This document contains no calculations or measurements, only machine-learned estimates of what each named method would give. Some random noise has been added.

With exchange and correlation described by ML-predicted r2SCAN meta-GGA, the segregation energy (final minus initial energy as the dopant leaves the semiconductor interior for the best interface site) for interstitial vanadium at the boundary between SiGe(110) and a film of Gd (hcp) (remark: an idealized interface) is about -3.2 eV.
With the ML-predicted r2SCAN meta-GGA functional, the segregation energy per dopant atom for a single Te atom replacing Si in the interfacial region of ZrCr2/Si(001) (remark: an idealized interface) works out to about -1.9 eV.
Q: What is the ML-predicted r2SCAN meta-GGA interface segregation energy (referenced to the dopant inside the semiconductor, negative if the best interface site attracts it) for substitutional P where CuZn (relaxed from COD 9008814) meets Si(111) (remark: an idealized interface)? A: about -0.7 eV.
Q: What is the ML-predicted r2SCAN meta-GGA minimum segregation energy (interface minus semiconductor interior, at the most favourable site) for P substituting for Si placed at the NbIr (relaxed from COD 2310164)-on-Si(110) interface (remark: an idealized interface)? A: -1.00 eV.
The table lists the ML-predicted r2SCAN meta-GGA segregation energy (best interface site versus semiconductor bulk, negative values favour pile-up) for Te occupying one Si site located at the SiGe(001)/VGe2 (CrSi2 type) boundary (remark: an idealized interface) as -2.5 eV.
With the ML-predicted r2SCAN meta-GGA functional, the interface segregation energy (lowest-energy interface site minus semiconductor bulk site) for one H atom in an interstitial position at the interface of Si(110) with an overlayer of La (fcc) (remark: an idealized interface) works out to -1.8 eV.
Property: segregation energy (dopant energy at the best interface site minus that inside the semiconductor); system: one Bi atom in place of a host Ge atom at the buried interface of W-covered Ge(111) (remark: an idealized interface); ML-predicted r2SCAN meta-GGA value: -1.3 eV.
The ML-predicted r2SCAN meta-GGA value of the interfacial dopant segregation energy for the Sn_Ge substitutional defect at the Ge(111) face beneath a layer of Hf5Ge3 (remark: an idealized interface) is about -0.30 eV.
